ML estimates for known or invented materials (not simulated directly)

Mg2GdRuS6 (space group Fm-3m) was studied in ML-r2SCAN, where its distance to the next conduction band of its spin equals 0.24 eV.